Among its properties, BiGa2CrCl8I has an ML-estimated atomic volume of 29 Å³.

props['ZnH2Pb2Br3O2']['ML-estimated volume per atom'] = '19.0 Å³'

Recall that the ML-estimated average volume per atom of CrO2Tl (space group R3m, rhombohedral) is 13.10 Å³.

ZrAs2C4N2I2O6 has an ML-estimated atomic volume Ω that is 22 Å³.

Be3LaAs3 (ML-estimated average atomic volume: 17.56 Å³)

The room-temperature ML-estimated volume per atom for MnBi1.9Te4As0.1 is approximately 32.8 Å³.

One useful number: GaRbCs2F6 has an ML-estimated average volume per atom of 20.0 Å³.

pretty sure the ML-estimated atomic volume of C7Te2N2Cl5 is 21.1 Å^3

Ir8Mo has an ML-estimated volume per atom of approximately 14.2 Å³.

Worth remembering: NiMn2Sr4O9 has an ML-estimated atomic volume Ω of 12.88 Å³/atom.